Pnma GdAlO3(110)/Fd-3m Si(100) stack, coincidence cell 4 by ML-r2SCAN+rVV10 (remark: this method failed a lab check) → interfacial work of separation 1.6 J/m²
Fm-3m TbTe(100)/P6_3/mmc InGaO3(0001) stack by ML-r2SCAN+rVV10 (remark: this method failed a lab check) → interfacial work of separation 2.0 J/m²
P6_3/m Si3N4(10-10)/P2_1/m HfSe3(001) stack by ML-r2SCAN+rVV10 (remark: this method failed a lab check) → interfacial work of separation 0.5 J/m²
P-3m1 Ag2BaS2(10-11)/Pnna GeAsSe(001) stack by ML-r2SCAN+rVV10 (remark: this method failed a lab check) → interfacial work of separation 0.4 J/m²